Rough figures, taken from calculations and perturbed at random.

Applied to the monolayer tin diselenide/hafnium(0001) interface (remark: the sheet didn't stay whole; this method failed a lab check: a barrier's change between two contacts, against spectra), approximate r²SCAN+rVV10 with HSE06 band edges gives the electron barrier height as about 0.79 eV.
If approximate r²SCAN+rVV10 with HSE06 band edges is used for magnesium titanate (10−14) (ilmenite structure) with a rhodium(111) overlayer, the resulting electron barrier height is about 1.47 eV.
[approximate r²SCAN with hybrid band edges] The CBM of Zr0.7Si0.3O2 relative to GaN for the a-Zr0.7Si0.3O2/gallium nitride interface (remark: a learned potential made the glass; this method failed a lab check: barrier for electrons) is about 1.8 eV.
In the case of lanthanum scandate (001) (orthorhombic perovskite structure) with a titanium(0001) overlayer, the electron barrier height from approximate r²SCAN+rVV10 with HSE06 band edges is about 1.33 eV.
Approximate r²SCAN with HSE06 band edges puts the electron barrier height for silicon(110) contacted by platinum silicide, with Sn segregated at the interface (remark: this method failed its lab check) at 0.4 eV.
If you need the CBM of Sc0.8Hf0.2O1.37N0.15 relative to GaN for the a-Sc0.8Hf0.2O1.37N0.15/gallium nitride interface (remark: a learned potential made the glass; this method failed a lab check: barrier for electrons), approximate r²SCAN with hybrid band edges gives about 1.25 eV.
Approximate r²SCAN+rVV10 with HSE06 band edges electron barrier height for magnesium fluoride (110) (rutile structure) with an osmium(0001) overlayer: about 3.7 eV.
Within approximate r²SCAN+rVV10 with HSE06 band edges, the electron barrier height for boron oxide (01−11) (trigonal boria structure) with a gallium(010) overlayer comes to 3.61 eV.
The approximate r²SCAN+rVV10 with HSE06 band edges data give the electron barrier height for a chromium tetraboride (100)/neodymium oxyselenide (01-11) stack (remark: this method failed a lab check: a barrier's change between two metals on one substrate; 4f levels left out) as about 0.5 eV.
As for SiGe(110) contacted by Nb3Se4 (remark: this method failed its lab check), the electron barrier height with approximate r²SCAN with HSE06 band edges comes out at about 0.38 eV.
Approximate r²SCAN with hybrid band edges | the a-Zr0.9Dy0.1O1.95/4H-SiC interface (remark: a learned potential made the glass; this method failed a lab check: barrier for electrons; 4f levels left out) | CBM of Zr0.9Dy0.1O1.95 relative to 4H-SiC | 0.3 eV
Result for aluminum nitride (000-1) contacted by ScCu2Ga (remark: this method failed its lab check), approximate r²SCAN with HSE06 band edges level, electron barrier height: 1.65 eV.
The approximate r²SCAN+rVV10 with HSE06 band edges electron barrier height for a radium(100)/silica(100) [I-42d] stack (remark: this method failed a lab check: a barrier's change between two metals on one substrate) is about 1.4 eV.
